B and P on each other's sites in Zn3(BO3)(PO4) (Cm) (charge: 0) was studied in ML-r2SCAN meta-GGA, where its energy to exchange two nearby atoms equals 1.98 eV.
The H–S exchange defect in monoclinic Fe2H3P3S9 (No. 14) (charge: 0) was studied in ML-r2SCAN+U, where its energy to exchange two nearby atoms equals 1.92 eV.
The Ni–Ru exchange defect in monoclinic RuNi3Sb3 (No. 11) (charge: 0) was studied in ML-r2SCAN meta-GGA, where its energy to exchange two nearby atoms equals 0.18 eV.
Ag and La on each other's sites in LaAgZrO4 (P4/nmm) (charge: 0) was studied in ML-r2SCAN meta-GGA, where its energy to exchange two nearby atoms equals 1.42 eV.
Within ML-r2SCAN+U, the Nb–Fe exchange defect in rhombohedral Fe7Nb2Ti3Ba9O33 (No. 160) (charge: 0) is found to have an energy to exchange two nearby atoms of 0.01 eV.
Cu and Si on each other's sites in ScCuSi (Pnma) (charge: 0) was studied in ML-r2SCAN meta-GGA, where its energy to exchange two nearby atoms equals 1.52 eV.
Si and Cd on each other's sites in Cd2SiS4 (I-4) (charge: 0) was studied in ML-r2SCAN meta-GGA, where its energy to exchange two nearby atoms equals 2.75 eV.
The Pt–W exchange defect in orthorhombic ordered W0.5Mo0.5Pt2 (No. 47) (charge: 0) was studied in ML-r2SCAN meta-GGA, where its energy to exchange two nearby atoms equals 0.99 eV.
Ag and Rb on each other's sites in Rb3Ag3Sb2 (R-3m) (charge: 0) was studied in ML-r2SCAN+rVV10, where its energy to exchange two nearby atoms equals 1.99 eV.
The C–Hf exchange defect in hexagonal SnHf4C2Sb (No. 187) (charge: 0) was studied in ML-r2SCAN meta-GGA, where its energy to exchange two nearby atoms equals 9.68 eV.
The Au–Sn exchange defect in hexagonal SnAu (No. 194) (charge: 0) was studied in ML-r2SCAN meta-GGA, where its energy to exchange two nearby atoms equals 1.26 eV.
Within ML-r2SCAN meta-GGA, the Ni–Pd exchange defect in tetragonal InPd6NiTe (No. 139) (charge: 0) is found to have an energy to exchange two nearby atoms of 0.20 eV.